Surrogate-model predictions

compound; functional; remark; work of separation [J m-2]
cubic CuI(110)/zircon-type ZrSiO4(100); ML-predicted r2SCAN+rVV10; -; 0.6
cubic K2SnCl6(110)/orthorhombic Ca2SiO4(100); ML-predicted r2SCAN+rVV10; -; 0.6
orthorhombic CaZrO3(100)/rhombohedral RbLaO2(10-14); ML-predicted r2SCAN+rVV10; -; 1
AlB2-type YbSi2(11-20)/cubic Na2Se(111); ML-predicted r2SCAN+rVV10; this method failed a lab check: work of separation; 0.6
orthorhombic perovskite-type SrHfO3(001)–Pb(111) interface; ML-predicted r2SCAN+rVV10; this method failed a lab check: a work of adhesion's change between two substrates; 0.6
Mg(0001) on ZrO2(−111) (baddeleyite structure); ML-predicted r2SCAN+rVV10; this method failed a lab check: a work of adhesion's change between two substrates; 1
rock-salt LiH(100)/tetragonal BaMoO4(101); ML-predicted r2SCAN+rVV10; -; 0.5
rhombohedral Pt3Te4(0001)/trigonal SrZn2P2(0001); ML-predicted r2SCAN+rVV10; this method failed a lab check: work of separation; 0.8
MAX-phase V2GaC(0001)/orthorhombic ScAlN2(010) [wurtzite (10-10)]; ML-predicted r2SCAN+rVV10; this method failed a lab check: work of separation; 2.6
antiperovskite Ti3AlN(110)/orthorhombic BaPd(010); ML-predicted r2SCAN+rVV10; -; 1.7
hexagonal Mo2GaC(0001)/cubic LaB6(111); ML-predicted r2SCAN+rVV10; -; 4.2
C15 ScNi2(110)/tetragonal PbTiO3(100); ML-predicted r2SCAN+rVV10; this method failed a lab check: work of separation; 2.9